# Learned estimates of DFT results for possibly hypothetical materials (not calculations)

[an ML model of a learned potential] amorphous silicon scandium aluminum oxynitride (Si0.57Sc0.37Al0.06O1.046N0.492): density ρ = 3.07 g/cm3
[ML-HSE06] AgSb2TaTe2O10 (P-1): formation energy = -1.40 eV/atom
[ML-r2SCAN] AgO2 (I41/a), at 300 K: lattice thermal conductivity κ_pure of isotopically pure material = 9.1 W m⁻¹ K⁻¹
[ML-r2SCAN] Hf6FeBi2 (P-62m), neutral Hf vacancy, Hf-rich: formation energy E_f = 2.03 eV
[ML-HSE06] amorphous Si0.32La0.28Sc0.21Ta0.19O1.85 (remark: a learned potential made the glass): estimated electronic gap counting tail states = 5.38 eV
[ML-r2SCAN+rVV10] SiS2(110)/KN3(100) (remark: this method failed a lab check): ideal work of separation = 0.16 J/m2
[ML-r2SCAN with HSE06's shift] amorphous Zr45Hf36Ge11Si8 oxide (remark: a learned potential made the glass; this method failed a lab check): estimated Tauc gap energy ET = 5.28 eV
[ML-r2SCAN+U and HSE06] YVO3 (C2/c): electronic part of the relative permittivity (εel) = 4.61
[ML-r2SCAN] TlS2AtO8 (C2/m), neutral Tl vacancy, Tl-rich: formation energy E_f = 3.04 eV
[ML-HSE06] Sr3Zn3Ga2S9 (P1): estimated energy band gap = 3.62 eV
[ML-r2SCAN+U] CaMg30VO32 (P4/mmm), at 300 K: lattice thermal conductivity κ_pure of isotopically pure material = 33 W m⁻¹ K⁻¹
[ML-r2SCAN] BaAl4Se7(010) surface (Pmn21), from the bulk band edges: ionization energy = 6.05 eV
[ML-r2SCAN] ZnSiP2 (Cmmm), one silicon and one zinc atom with their lattice sites swapped, charge: 0: antisite pair formation energy (nearby sites) = 1.01 eV
[ML-r2SCAN+rVV10] bcc W(110)/Ba2ZnN2(110), lattice match 4 (remark: this method failed a lab check): ideal work of separation = 2.29 J/m2
[ML-r2SCAN with HSE06 band edges] W on AlGaN2(0001) (remark: this method failed a lab check): electron barrier height = 1.56 eV
[ML-r2SCAN+rVV10] amorphous Si61C33N6 at 2.298 g/cm³ (remark: a learned potential made the glass): formation energy = 0.21 eV/atom